Rough figures, taken from calculations and perturbed at random.

As for Mg on Ga's site next to a vacancy of Ga in wurtzite GaN (P63mc) (remark: the host may rearrange around Mg_Ga–v_Ga(+1); the host may rearrange around Mg_Ga–v_Ga(0); Mg_Ga–v_Ga can rearrange into a lower defect), the (1+/0) thermodynamic transition level above the valence band edge with approximate HSE06 comes out at about 1.09 eV.
For the (1-/2-) thermodynamic transition level above the valence band edge for a V_As-H_i pair in B3 AlAs, the approximate r²SCAN value is about 1.2 eV.
With the approximate HSE06 functional, the (4-/7-) thermodynamic transition level above the valence band edge for a Ta_Hf-V_Zr pair in monoclinic HfZrO4 (Pc, alloy with ordered site occupancy) (remark: some electrons of Ta_Hf–v_Zr(-7) may be the host's own; Ta_Hf–v_Zr(-7) may not be converged; Ta_Hf–v_Zr can rearrange into a lower defect) works out to about 5.8 eV.
Turning to a Se_As-V_Ga pair in ZB GaAs, the approximate HSE06 (1-/2-) thermodynamic transition level above the valence band edge amounts to about 0.00 eV.
The (1+/0) thermodynamic transition level above the valence band edge that approximate HSE06 assigns to Fe_Ga in β-Ga2O3 (C2/m) is 0.9 eV.
Note on a C_O-P_Si pair in alpha-quartz SiO2 (P3221) (remark: C_O–P_Si(-1) is lower with its parts further apart): acceptor ionization energy (0/1-) with approximate PBE0 is 5.16 eV.
The approximate PBE0 number for the (1-/3-) thermodynamic transition level above the valence band edge of a H_i-O_i pair in cubic Y2O3 (Ia-3) is about 4.30 eV.
The entry for a N_O-Y_Hf pair in hafnon (HfSiO4) records the approximate r²SCAN acceptor ionization energy (0/1-) as about 1.3 eV.
In approximate PBE0, the (1+/0) thermodynamic transition level above the valence band edge associated with an O_F-H_i pair in α-CaF2 is about 2.49 eV.
